# Predictions of a model fitted to DFT for known or invented materials

[ML-HSE06+SOC] InP/Al0.4375Ga0.5625Sb (substrate: InP(001)) (remark: this method failed a lab check): valence-band edge of InP above that of Al0.4375Ga0.5625Sb = -1.11 eV
[ML-HSE06+SOC] Si0.5625Ge0.4375/Si0.125Ge0.84375Sn0.03125 (substrate: Ge(001)) (remark: this method failed a lab check): valence-band edge of Si0.5625Ge0.4375 above that of Si0.125Ge0.84375Sn0.03125 = -0.27 eV
[ML-HSE06+SOC] Si0.21875Ge0.75Sn0.03125/GaP0.875Sb0.125 (substrate: GaAs(001)) (remark: this method failed a lab check): valence-band edge of Si0.21875Ge0.75Sn0.03125 above that of GaP0.875Sb0.125 = 0.48 eV
[ML-HSE06+SOC] GaAs0.375Sb0.625/Al0.125Ga0.875As0.8125Sb0.1875 (substrate: InAs(110)) (remark: this method failed a lab check): valence-band edge of GaAs0.375Sb0.625 above that of Al0.125Ga0.875As0.8125Sb0.1875 = 0.18 eV
[ML-HSE06+SOC] In0.375Ga0.625P/Al0.0625Ga0.9375As (substrate: Ge(110)) (remark: this method failed a lab check): valence-band edge of In0.375Ga0.625P above that of Al0.0625Ga0.9375As = -0.42 eV
[ML-HSE06+SOC] AlAs0.125P0.75Sb0.125/In0.375Ga0.625As on GaAs(001) (remark: this method failed a lab check): valence-band edge of AlAs0.125P0.75Sb0.125 above that of In0.375Ga0.625As = -0.65 eV
[ML-HSE06+SOC] InSb/In0.3125Al0.6875As (substrate: GaSb(001)) (remark: this method failed a lab check): valence-band edge of InSb above that of In0.3125Al0.6875As = 1.00 eV
[ML-HSE06+SOC] In0.5Al0.5As/In0.125Al0.875P (substrate: GaAs(001)) (remark: this method failed a lab check): valence-band edge of In0.5Al0.5As above that of In0.125Al0.875P = 0.74 eV
[ML-HSE06+SOC] GaAs0.1875Sb0.8125/GaSb on GaAs(001) (remark: this method failed a lab check): valence-band edge of GaAs0.1875Sb0.8125 above that of GaSb = -0.16 eV
[ML-HSE06+SOC] GaN/Mg0.25Cd0.125Zn0.625O (substrate: Al0.1875Ga0.8125N(10−10)) (remark: this method failed a lab check): valence-band edge of GaN above that of Mg0.25Cd0.125Zn0.625O = 0.12 eV
[ML-HSE06+SOC] In0.125Ga0.875P/AlAs (substrate: GaAs(001)) (remark: this method failed a lab check): valence-band edge of In0.125Ga0.875P above that of AlAs = 0.25 eV
[ML-HSE06+SOC] Sn0.96875Ge0.03125/Si0.375Ge0.625 (substrate: Si(001)) (remark: this method failed a lab check): valence-band edge of Sn0.96875Ge0.03125 above that of Si0.375Ge0.625 = 0.78 eV
[ML-HSE06+SOC] Zn0.1875Cd0.8125S/In0.6875Ga0.3125As0.6875P0.3125 on AlAs(001) (remark: this method failed a lab check): valence-band edge of Zn0.1875Cd0.8125S above that of In0.6875Ga0.3125As0.6875P0.3125 = -1.43 eV
[ML-HSE06+SOC] InAs0.9375Sb0.0625/GaAs0.4375Sb0.5625 (substrate: Cd0.625Mg0.375S(110)) (remark: this method failed a lab check): valence-band edge of InAs0.9375Sb0.0625 above that of GaAs0.4375Sb0.5625 = -0.18 eV
[ML-HSE06+SOC] GaAs0.5625Sb0.4375/Cd0.5Mg0.5S0.3125Se0.3125Te0.375 (substrate: AlSb(001)) (remark: this method failed a lab check): valence-band edge of GaAs0.5625Sb0.4375 above that of Cd0.5Mg0.5S0.3125Se0.3125Te0.375 = 1.26 eV
[ML-HSE06+SOC] Al0.5Ga0.5As/Si0.625Ge0.25Sn0.125 (substrate: GaAs(110)) (remark: this method failed a lab check): valence-band edge of Al0.5Ga0.5As above that of Si0.625Ge0.25Sn0.125 = -0.57 eV
[ML-HSE06+SOC] In0.375Ga0.625As0.3125P0.6875/Hg0.125Mg0.875S on GaAs(001) (remark: this method failed a lab check): valence-band edge of In0.375Ga0.625As0.3125P0.6875 above that of Hg0.125Mg0.875S = 1.78 eV
[ML-HSE06+SOC] In0.4375Ga0.5625As0.5625P0.4375/AlP0.8125Sb0.1875 on In0.5625Al0.4375P(001) (remark: this method failed a lab check): valence-band edge of In0.4375Ga0.5625As0.5625P0.4375 above that of AlP0.8125Sb0.1875 = 0.27 eV
[ML-HSE06+SOC] In0.25Ga0.75As/Al0.375Ga0.625As0.6875Sb0.3125 on GaAs(001) (remark: this method failed a lab check): valence-band edge of In0.25Ga0.75As above that of Al0.375Ga0.625As0.6875Sb0.3125 = -0.20 eV
[ML-HSE06+SOC] AlAs0.8125Sb0.1875/Al0.25Ga0.75As (substrate: InP(001)) (remark: this method failed a lab check): valence-band edge of AlAs0.8125Sb0.1875 above that of Al0.25Ga0.75As = -0.26 eV
[ML-HSE06+SOC] In0.1875Al0.8125N/In0.0625Al0.875Ga0.0625N (substrate: GaN(0001)) (remark: this method failed a lab check): valence-band edge of In0.1875Al0.8125N above that of In0.0625Al0.875Ga0.0625N = 0.17 eV
[ML-HSE06+SOC] In0.4375Ga0.5625As0.75P0.25/In0.1875Al0.6875Ga0.125As on GaSb(001) (remark: this method failed a lab check): valence-band edge of In0.4375Ga0.5625As0.75P0.25 above that of In0.1875Al0.6875Ga0.125As = 0.23 eV
[ML-HSE06+SOC] Al0.3125Ga0.6875As0.75Sb0.25/Hg0.1875Zn0.6875Mg0.125Se (substrate: In0.232Ga0.768As(001)) (remark: this method failed a lab check): valence-band edge of Al0.3125Ga0.6875As0.75Sb0.25 above that of Hg0.1875Zn0.6875Mg0.125Se = 0.94 eV
[ML-HSE06+SOC] In0.125Ga0.875As0.75P0.25/CdS (substrate: InP(001)) (remark: this method failed a lab check): valence-band edge of In0.125Ga0.875As0.75P0.25 above that of CdS = 1.41 eV
[ML-HSE06+SOC] InAs0.4375P0.5625/Al0.1875Ga0.8125As (substrate: GaAs(001)) (remark: this method failed a lab check): valence-band edge of InAs0.4375P0.5625 above that of Al0.1875Ga0.8125As = 0.13 eV
[ML-HSE06+SOC] Al0.5Ga0.5As/In0.125Al0.875As0.75P0.25 (substrate: InP(001)) (remark: this method failed a lab check): valence-band edge of Al0.5Ga0.5As above that of In0.125Al0.875As0.75P0.25 = 0.30 eV
[ML-HSE06+SOC] GaP0.375Sb0.625/In0.5625Ga0.4375P on GaSb(110) (remark: this method failed a lab check): valence-band edge of GaP0.375Sb0.625 above that of In0.5625Ga0.4375P = 0.54 eV
[ML-HSE06+SOC] Al0.8125Ga0.1875As/Hg0.1875Mg0.8125S (substrate: GaAs(110)) (remark: this method failed a lab check): valence-band edge of Al0.8125Ga0.1875As above that of Hg0.1875Mg0.8125S = 1.67 eV
[ML-HSE06+SOC] GaAs0.625Sb0.375/In0.0625Al0.9375As (substrate: GaAs(110)) (remark: this method failed a lab check): valence-band edge of GaAs0.625Sb0.375 above that of In0.0625Al0.9375As = 1.08 eV
[ML-HSE06+SOC] GaAs0.8125P0.1875/ZnS0.625Se0.25Te0.125 (substrate: GaAs(001)) (remark: this method failed a lab check): valence-band edge of GaAs0.8125P0.1875 above that of ZnS0.625Se0.25Te0.125 = 0.77 eV
[ML-HSE06+SOC] Zn0.625Cd0.375Se/In0.4375Al0.5625As (substrate: InP(001)) (remark: this method failed a lab check): valence-band edge of Zn0.625Cd0.375Se above that of In0.4375Al0.5625As = -0.56 eV
[ML-HSE06+SOC] In0.5Ga0.5As0.3125Sb0.6875/InP0.6875Sb0.3125 on InP(001) (remark: this method failed a lab check): valence-band edge of In0.5Ga0.5As0.3125Sb0.6875 above that of InP0.6875Sb0.3125 = 0.45 eV